Machine-learning estimates, not calculations

ML-r2SCAN+rVV10 run on NdGaO₃ (100) (Pnma) with a Nb₃Sn (110) (Pm3̄n) overlayer (remark: this method failed a lab check: work of separation) finished: work of separation = 2.9 J/m^2
ML-r2SCAN+rVV10 run on Co (110) (Fm3̄m) with a LiZn (110) (Fd3̄m) overlayer finished: work of separation = 3.1 J/m^2
ML-r2SCAN+rVV10 run on Ag (100) (Fm3̄m) with a PtGe (001) (Pnma) overlayer finished: work of separation = 1.9 J/m^2
ML-r2SCAN+rVV10 run on Ta₂Si (101) (I4/mcm) with a Cu (110) (Fm3̄m) overlayer finished: work of separation = 3.8 J/m^2
ML-r2SCAN+rVV10 run on TiAl (101)/Mo-terminated A15-type Mo₃Si (001) interface (remark: this method has passed no lab check, and failed one on pairs that react) finished: work of separation = 3.6 J/m^2
ML-r2SCAN+rVV10 run on R-3m BaTiF6(10-10) on I-42m Cu2ZnGeS4(001) finished: work of separation = 0.2 J/m^2
ML-r2SCAN+rVV10 run on SrGa₄ (101) (I4/mmm) with a TiTe₂ (0001) (P3̄m1) overlayer finished: work of separation = 0.9 J/m^2
ML-r2SCAN+rVV10 run on Sc (0001)/ZrO₂ (1̄11) (baddeleyite type) interface (remark: this method failed a lab check: a work of adhesion's change between two substrates) finished: work of separation = 2.3 J/m^2
ML-r2SCAN+rVV10 run on Fd-3m Fe3O4(100) on P63/mmc AgCoO2(10-10) (remark: this method failed a lab check: work of separation) finished: work of separation = 1.7 J/m^2
ML-r2SCAN+rVV10 run on WC (101̄1) (P6̄m2) with a PaIr₃ (111) (Pm3̄m) overlayer finished: work of separation = 4.4 J/m^2
ML-r2SCAN+rVV10 run on ThTe (110) (Pm3̄m) with a CoSi₂ (111) (Fm3̄m) overlayer finished: work of separation = 2.2 J/m^2
ML-r2SCAN+rVV10 run on SrMg₂Bi₂ (0001) (P3̄m1) with a TiGe₂ (010) (Fddd) overlayer (remark: this method failed a lab check: work of separation) finished: work of separation = 1.2 J/m^2